Estimates, from a fitted model

Table. ML-estimated H_V [GPa].
sodium yttrium lanthanum chloride Na₃Y₀.₇₅La₀.₂₅Cl₆ = 0.86
Ba₄LaGe₃BiSe₁₃ = 2.00
Ir2C = 12.5
Co₀.₁₀₀₅Fe₁.₉₀₉₅Mn₀.₀₃Mo₂.₉₈S₈ = 3.61
Ce0.36Sm0.64O1.8 = 8.2
GeBMo = 12.4
TiRu₇ intermetallic = 4.80
Cr5B2C = 15.9
BaCuSn₃ intermetallic = 2.28
CsO₉P₃Sr = 4.03
K2LaI5 = 0.59
Rb3NiC2N3 = 2.01
NbTiCr intermetallic = 5.2
YErCu0.4Ag0.6S3 = 3.38
B2Cr2Ga = 10.0
Zr2CO = 14.2
cerium neodymium boride Ce₀.₂Nd₀.₈B₆ = 27.6
rhenium tungsten oxide Re₂W₂O₁₃ = 5.7
PtSn₀.₇₂₂₅Si₀.₁₂₇₅Sb₀.₁₂Bi₀.₀₃₅ (P6₃/mmc) = 5.3
Ti₂SnZr intermetallic = 5.8
Cr₃Sn intermetallic = 6.9
Mn₂.₆₆Rh₅Si₀.₃B₁.₇ = 6.7
Cs2VCu2S4 = 2.41
Pb₀.₉₅Fe₀.₀₂Nb₁.₉₈Ti₀.₀₅Ta₀.₀₁O₆ = 4.65
calcium manganese aluminum silicide Ca₃Mn₃Al₂Si = 4.64
H₀.₄F₁.₆Bi₀.₉₅₁ (Pbcn) = 1.61
Zn2Cu10Ge4Se13 = 3.07
aluminum technetium oxide AlTcO = 11.5
VGe2 (P6/mmm) = 7.0
ScPd₂ intermetallic = 5.00
AlSi₂Ag₂ = 5.1
SnBi2Te2S2 = 0.70